| Formula | Space group | Case | Method | Remark | Result |
|---|---|---|---|---|---|
| ordered AlSb$_{0.25}$P$_{0.75}$ | No. 215 | phosphorus-on-aluminum antisite, in the growth that favours it most | ML-r2SCAN+rVV10 with HSE06 band edges | further charges may be stable | formation energy with Fermi level in mid gap 2.42 eV |
| BeZn2Si3As6 | C2 | Zn vacancy, in the growth that favours it most | ML-r2SCAN+rVV10 with HSE06 band edges | further charges may be stable | formation energy with Fermi level in mid gap 1.13 eV |
| Ag2CdSiSe2S2 | C2 | Ge on Se's site | an ML model of the study of a defect (r2SCAN, against HSE06's band edges) | further charges may be stable | defect's formation energy in mid-gap, under the growth that favours it 1.98 eV |
| ordered Mg$_{0.5}$Zn$_{0.5}$Te | No. 115 | germanium on the magnesium site, in the growth that favours it most | ML-r2SCAN+rVV10 with HSE06 band edges | further charges may be stable | formation energy with Fermi level in mid gap 1.15 eV |
| Cd2 Cs2 S4 Se1 Th1 | No. 63 | selenium vacancy | an ML model of the study of a defect (r2SCAN, against HSE06's band edges) | further charges may be stable | defect's formation energy in mid-gap, under the growth that favours it 1.02 eV |
| Pd1 S1 | No. 84 | boron in an interstitial position | an ML model of the study of a defect (r2SCAN, against HSE06's band edges) | further charges may be stable | defect's formation energy in mid-gap, under the growth that favours it 0.88 eV |
| Cu1 Hg1 O1 | No. 139 | oxygen self-interstitial, in the growth that favours it most | ML-r2SCAN with HSE06 band edges | further charges may be stable | formation energy with Fermi level in mid gap 1.33 eV |
| In2 Se2 Te1 | No. 109 | selenium vacancy, in the growth that favours it most | ML-r2SCAN+rVV10 with HSE06 band edges | further charges may be stable | formation energy with Fermi level in mid gap 1.36 eV |
| O4 Sn1 Zr1 | No. 65 | magnesium on the tin site | an ML model of the study of a defect (r2SCAN, against HSE06's band edges, with one trapped carrier's self-interaction removed) | further charges may be stable | defect's formation energy in mid-gap, under the growth that favours it 1.65 eV |
| Cu1 Ga1 La2 Se5 | No. 36 | lanthanum-on-gallium antisite, in the growth that favours it most | ML-r2SCAN+rVV10 with HSE06 band edges | further charges may be stable | formation energy with Fermi level in mid gap 1.32 eV |
| Ba2 Ge1 O4 | No. 14 | iron on the germanium site, in the growth that favours it most | ML-r2SCAN with HSE06 band edges | further charges may be stable | formation energy with Fermi level in mid gap -0.18 eV |
| double perovskite Sr$_2$DyNbO$_6$ | - | hydrogen in an interstitial position, in the growth that favours it most | ML-r2SCAN with HSE06 band edges | further charges may be stable | formation energy with Fermi level in mid gap 0.43 eV |
| Lu2 O7 Si2 | No. 12 | phosphorus on the silicon site, in the growth that favours it most | ML-r2SCAN with HSE06 band edges | further charges may be stable | formation energy with Fermi level in mid gap 0.01 eV |
| CaYAgTeSe2 | Cmcm | Mg on Y's site, in the growth that favours it most | ML-r2SCAN+rVV10 with HSE06 band edges | further charges may be stable | formation energy with Fermi level in mid gap 0.37 eV |
| Bi2 Hf1 O6 Sr1 | No. 14 | strontium-on-hafnium antisite, in the growth that favours it most | ML-r2SCAN with HSE06 band edges | further charges may be stable | formation energy with Fermi level in mid gap 0.21 eV |
| P1 Sb1 Si1 Zn1 | No. 9 | silicon-on-zinc antisite, in the growth that favours it most | ML-r2SCAN+rVV10 with HSE06 band edges | further charges may be stable | formation energy with Fermi level in mid gap 1.67 eV |
| Bi1 S6 Sc3 | No. 206 | hafnium on the scandium site | an ML model of the study of a defect (r2SCAN, against HSE06's band edges) | further charges may be stable | defect's formation energy in mid-gap, under the growth that favours it -0.13 eV |
| Ba1 Hf1 N2 | No. 129 | oxygen on the nitrogen site, in the growth that favours it most | ML-r2SCAN with HSE06 band edges | further charges may be stable | formation energy with Fermi level in mid gap -0.69 eV |
| O3 Pb1 Ti1 | No. 87 | bismuth on the lead site, in the growth that favours it most | ML-r2SCAN with HSE06 band edges | further charges may be stable | formation energy with Fermi level in mid gap -0.48 eV |
| Ir1 O9 Ra3 Ti2 | No. 38 | selenium in an interstitial position | an ML model of the study of a defect (r2SCAN, against HSE06's band edges) | further charges may be stable | defect's formation energy in mid-gap, under the growth that favours it 5.15 eV |
| Al1 La1 O6 Sr1 Ti1 | No. 146 | silver in an interstitial position | an ML model of the study of a defect (r2SCAN, against HSE06's band edges) | further charges may be stable | defect's formation energy in mid-gap, under the growth that favours it 6.71 eV |
| C1 Te1 | No. 216 | iridium in an interstitial position | an ML model of the study of a defect (r2SCAN, against HSE06's band edges, with one trapped carrier's self-interaction removed) | further charges may be stable | defect's formation energy in mid-gap, under the growth that favours it 3.54 eV |
| AgCrGeS3 | Cmcm | Zr on S's site, in the growth that favours it most | ML-r2SCAN with HSE06 band edges | further charges may be stable | formation energy with Fermi level in mid gap 4.22 eV |
| F5 Ga1 Ge1 | No. 71 | gallium self-interstitial, in the growth that favours it most | ML-r2SCAN with HSE06 band edges | further charges may be stable | formation energy with Fermi level in mid gap 2.37 eV |
| ordered W$_{0.5}$Mo$_{0.5}$S$_2$ | No. 38 | cobalt on the molybdenum site, in the growth that favours it most | ML-r2SCAN+rVV10 with HSE06 band edges | further charges may be stable | formation energy with Fermi level in mid gap 2.42 eV |
| Cu2MgSiS4 | Pmn21 | interstitial Li | an ML model of the study of a defect (r2SCAN, against HSE06's band edges) | further charges may be stable | defect's formation energy in mid-gap, under the growth that favours it 1.71 eV |
| Ga13As3P2O27 | P21 | interstitial Ga, in the growth that favours it most | ML-r2SCAN with HSE06 band edges | further charges may be stable | formation energy with Fermi level in mid gap 2.66 eV |
| Na2 O2 Pd1 | No. 71 | sodium self-interstitial, in the growth that favours it most | ML-r2SCAN with HSE06 band edges | further charges may be stable | formation energy with Fermi level in mid gap 2.28 eV |
| O4 Ti1 Zn2 | No. 62 | zinc self-interstitial, in the growth that favours it most | ML-r2SCAN with HSE06 band edges | further charges may be stable | formation energy with Fermi level in mid gap 0.20 eV |
| Cs1 Se3 Tb1 Zn1 | No. 63 | zirconium on the terbium site, in the growth that favours it most | ML-r2SCAN+rVV10 with HSE06 band edges | further charges may be stable | formation energy with Fermi level in mid gap 0.02 eV |
| O3 Sn1 Zn1 | No. 148 | hydrogen on the oxygen site, in the growth that favours it most | ML-r2SCAN with HSE06 band edges | further charges may be stable | formation energy with Fermi level in mid gap -0.14 eV |
| B1 Ga24 In7 N32 | No. 215 | phosphorus in an interstitial position, in the growth that favours it most | ML-r2SCAN with HSE06 band edges | further charges may be stable | formation energy with Fermi level in mid gap 4.13 eV |